Calculated results with some random noise added

Task: estimate the approximate HSE06 result for Mg at a Hf site in polar orthorhombic HfO2 (remark: the host may rearrange around Mg_Hf(0)).
Answer: energy of the 0/-2 transition below the conduction band bottom 4.4 eV